Estimated by a model fitted to DFT

- BaO (100) [Fm-3m] deposited on ZnAl2Se4 (001) [I-4]: ML-predicted r2SCAN+rVV10 work of separation 1.27 J/m²
- NbAs (001) [I41md] deposited on Ni2Si (100) [Pnma]: ML-predicted r2SCAN+rVV10 work of separation 4.51 J/m²
- Pmmn TaNi3(100) on P-31m Ta2N(0001): ML-predicted r2SCAN+rVV10 work of separation 5.4 J/m²
- CaIn2P2 (0001) [P63/mmc] deposited on Li2CN2 (101) [I4/mmm]: ML-predicted r2SCAN+rVV10 work of separation 0.55 J/m²
- Nb3Au (100) [Pm-3n] deposited on FeSn (20-21) [P6/mmm]: ML-predicted r2SCAN+rVV10 work of separation 3.24 J/m²
- Fm-3m LaSb(100) on Pn-3m SiC2N4(110): ML-predicted r2SCAN+rVV10 (remark: this method failed a lab check: work of separation) work of separation 0.44 J/m²
- MgSb2O6 (100) [P42/mnm] deposited on SiC2N4 (100) [Pn-3m]: ML-predicted r2SCAN+rVV10 work of separation 1.14 J/m²
- Pd4S (001) [P-421c] deposited on Nb3Te (100) [Pm-3n]: ML-predicted r2SCAN+rVV10 work of separation 4.7 J/m²
- TaS2 (0001) [P63/mmc] deposited on MgCN2 (11-20) [R-3m]: ML-predicted r2SCAN+rVV10 (remark: this method failed a lab check: work of separation) work of separation 0.37 J/m²
- Imm2 Cu2GeTe3(010) on Pm-3m ScAl3(110): ML-predicted r2SCAN+rVV10 work of separation 1.68 J/m²
- BaTiO3 (11-20) [R3m] deposited on GaN (11-20) [P63mc]: ML-predicted r2SCAN+rVV10 work of separation 1.15 J/m²
- I4/mcm W2B(001) on Fm-3m NaBr(100): ML-predicted r2SCAN+rVV10 (remark: this method failed a lab check: work of separation) work of separation 0.53 J/m²
- MnPt (110) [P4/mmm] deposited on TlBr (110) [Pm-3m]: ML-predicted r2SCAN+rVV10 (remark: this method failed a lab check: work of separation) work of separation 0.95 J/m²
- Ta (110) on top of PtCoO2 (11−20) (delafossite type): ML-predicted r2SCAN+rVV10 (remark: this method has passed no lab check, and failed one on pairs that react) work of separation 4.36 J/m²
- Fm-3m Ac(111) on Pnma Sr2Si(100): ML-predicted r2SCAN+rVV10 (remark: this method failed a lab check: work of separation) work of separation 0.85 J/m²
- Tc (10-11) [P63/mmc] deposited on ScNi2 (100) [Fd-3m]: ML-predicted r2SCAN+rVV10 work of separation 4.42 J/m²